Estimates for ideal, clean interfaces

ML-r2SCAN+rVV10 run on Nb (100)/RbCaF3 (110) interface (remark: this method failed a lab check: work of separation) finished: work of separation W_sep = 0.87 J m⁻²